Learned estimates of DFT results

1. CuPtSbS3(011) slab (P2_12_12_1): ML-r²SCAN+rVV10 VBM depth below vacuum 5.23 eV
2. ZnPt3O6(001) slab (Cmmm): ML-r²SCAN+U VBM depth below vacuum 6.18 eV
3. ordered Zr0.25Ti0.75Sc2S5(100) slab (C2/m): ML-DFT-r2SCAN VBM depth below vacuum 6.32 eV
4. Ba2Sr2Ta3AgO12(010) slab (P2_1/c): ML-DFT-r2SCAN VBM depth below vacuum 4.92 eV
5. Pb4FeTaO8(010) slab (Cmmm): ML-DFT-r2SCAN VBM depth below vacuum 4.42 eV
6. K10MgSc8GeS20(101) slab (P2/m): ML-DFT-r2SCAN VBM depth below vacuum 4.49 eV
7. Cd3CoSe4(102) slab (I-42m): ML-r²SCAN+rVV10 VBM depth below vacuum 5.78 eV
8. P2Mo2O11(001) slab (Pmmn): ML-DFT-r2SCAN VBM depth below vacuum 8.78 eV
9. CsNaLiAlO3(100) slab (Ama2): ML-DFT-r2SCAN VBM depth below vacuum 3.04 eV
10. Al4GeS4 (Pa-3), (111) surface: ML-DFT-r2SCAN VBM depth below vacuum 5.87 eV
11. Cs4SiF3(111) slab (Cmcm): ML-r²SCAN+rVV10 VBM depth below vacuum 1.70 eV
12. Nd3Sc2Al3O12 (Ia-3d), (110) surface: ML-DFT-r2SCAN (remark: 4f levels left out) VBM depth below vacuum 5.42 eV
13. Tm2TlCdSb2S8 (P-1), (10-1) surface: ML-r²SCAN+rVV10 (remark: 4f levels left out) VBM depth below vacuum 5.25 eV
14. GaGe2O2N (P3m1), (11-20) surface: ML-DFT-r2SCAN VBM depth below vacuum 5.41 eV
15. Ba3GaAs3(100) slab (Pnma): ML-r²SCAN+rVV10 VBM depth below vacuum 2.78 eV
16. Li4TaN3(111) slab (Ibca): ML-DFT-r2SCAN VBM depth below vacuum 3.65 eV
17. Ba4TaTlSi2Sn2O14(2-21) slab (P-1): ML-r²SCAN+U VBM depth below vacuum 4.73 eV
18. germanium monoxide (GeO) (Pnma), (031) facet: ML-r²SCAN+rVV10 VBM depth below vacuum 5.23 eV
19. KNaTiF6(0001) slab (P3): ML-r²SCAN+rVV10 VBM depth below vacuum 8.56 eV
20. Mg3SnO5(151) slab (Cmcm): ML-DFT-r2SCAN VBM depth below vacuum 5.57 eV
21. barium chloride (BaCl2) (Fm-3m), (111) facet: ML-r²SCAN+rVV10 VBM depth below vacuum 7.42 eV
22. barium orthotitanate (Ba2TiO4) (I4/mmm), (001) facet: ML-r²SCAN+rVV10 VBM depth below vacuum 3.37 eV
23. krieselite (Al2GeO4F2), (201) facet: ML-DFT-r2SCAN VBM depth below vacuum 8.29 eV
24. GeSe2 (P21/c), (100) surface: ML-r²SCAN+rVV10 VBM depth below vacuum 6.09 eV